Machine-learning estimates, not calculations

We ran estimated r2SCAN+rVV10 on bcc Mo (110) on top of AlB2-type ThNi2 (10-11) and found that its ideal work of separation (W_sep) is 3.95 J/m2.
When P-3m1 Ta2C(0001) on R-3m Ba3Nb2O8(01-12) is calculated with estimated r2SCAN+rVV10 (remark: this method failed a lab check: work of separation), the ideal work of separation (W_sep) is 1.08 J/m2.